Estimated by a model fitted to DFT

| Crystal | Space group | System | Functional | Remark | Result |
|---|---|---|---|---|---|
| β-Si3N4 | - | silver at a silicon site paired with a beryllium interstitial | ML-estimated HSE06 | - | fixed-charge binding energy (q = -2) 3.07 eV |
| 4H-SiC | - | nearest-neighbor pair of a H interstitial and interstitial Be | estimated HSE06 | shallow levels aren't counted | +3/+1 thermodynamic level (from VBM) 0.3 eV |
| hexagonal GaN | - | Si_Ga-O_i pair | ML-HSE06 | shallow levels aren't counted | +1/-1 level, VBM-referenced 2.28 eV |
| monoclinic HfO2 | P21/c | fluorine atom occupying an oxygen site next to a Li_i interstitial | surrogate HSE06 | shallow levels aren't counted | E_C − ε(+2/0) 0.67 eV |
| alpha-quartz SiO2 | - | complex of rhenium on the silicon site and the oxygen vacancy | ML-HSE06 | shallow levels aren't counted | ε(+2/+1) referenced to the valence band edge 2.32 eV |
| ZrSiO4 | I41/amd | interstitial Re atom, q = +3, zircon-type | ML-estimated HSE06 | - | migration energy 1.32 eV |
| SiGe, ordered as zinc blende (the real alloy is random) | - | Al_Ge-Ba_Si complex | estimated HSE06 | shallow levels aren't counted | transition level above valence band (0/-1) 0.29 eV |
| YF3 | Pnma | S on interstitial sites [-2], orthorhombic | ML-predicted r2SCAN | - | kinetic barrier to long-range diffusion 1.12 eV |
| crystalline InGaZnO4, with Ga and Zn ordered in rows | - | first-neighbour pair formed by Te on the O sublattice and one Li atom in place of a host Zn atom | estimated HSE06 | - | binding energy (positive if they attract) (Fermi level at the conduction band's bottom) 0.33 eV |
| α-Al2O3 | - | P_O-N_i pair | estimated HSE06 | shallow levels aren't counted | energy of the +6/+4 transition above the valence band top 0.07 eV |
| Si | - | Pd(Si) diffusing via V(Si) in charge state -2, diamond-cubic | ML-predicted HSE06 | - | migration energy 1.49 eV |
| monoclinic ZrO2 | - | substitutional Fe on the Zr sublattice diffusing with a Zr vacancy in the -3 charge state | ML-HSE06 | - | kinetic barrier to long-range diffusion 2.78 eV |
| Hf0.5Zr0.5O2 in hafnia's polar orthorhombic form, with Hf and Zr in alternate (001) planes | - | gallium on the hafnium site next to lanthanum replacing a zirconium atom | surrogate HSE06 | shallow levels aren't counted | location of ε(-2/-4) above the valence band edge 5.45 eV |
| Si2N2O | Cmc21 | 0 state of the Hf interstitial, orthorhombic | surrogate r2SCAN | - | migration barrier 1.21 eV |
| wurtzite BeO | - | nearest-neighbor pair of an extra, interstitial copper atom and hafnium at a beryllium site | ML-estimated HSE06 | shallow levels aren't counted | thermodynamic charge transition level (+3/+1) from the valence band 5.15 eV |
| BN | F-43m | Sr_B-B_i complex | ML-predicted HSE06 | - | equilibrium binding energy at the valence band's top 0.99 eV |
| cubic Y2O3 | Ia-3 | complex of a Mo_Y substitution and zinc replacing an yttrium atom | estimated HSE06 | - | energy gain upon Mo_Y(0) + Zn_Y(-1) → Mo_Y–Zn_Y(-1) 0.31 eV |
| cubic GaP | - | first-neighbour pair formed by Be substituting for Ga and F occupying one P site | ML-estimated HSE06 | shallow levels aren't counted | E_C − ε(+1/0) 0.82 eV |
| 2H-WSe2 | - | Nb_W substitutional defect and a single Nb atom replacing W on neighbouring sites | ML-predicted HSE06 | - | charge-neutral pair binding energy -0.16 eV |
| rutile TiO2 | - | In on Ti's site next to La on Ti's site | estimated HSE06 | shallow levels aren't counted | +1/0 level relative to the VBM 0.33 eV |
| tungstenite (tungsten disulphide) | #194 | pair made of a Fe atom occupying a W lattice site and a vanadium interstitial | ML-predicted hybrid DFT (HSE06) | shallow levels aren't counted | (0/1-) defect level below the bottom of the conduction band 0.05 eV |
| cubic Sc2O3 | Ia-3 | Sc interstitial beside a Na_i interstitial | surrogate HSE06 | shallow levels aren't counted | +1/0 level relative to the VBM 5.19 eV |
| cuprite (Cu2O) | - | Na on Cu's site next to interstitial H | ML-predicted HSE06 | shallow levels aren't counted | transition level above valence band (0/-1) 1.5 eV |
| AlN | P63mc | P on interstitial sites carrying total charge +1, wurtzite | ML-estimated r2SCAN | - | long-range migration barrier 1.22 eV |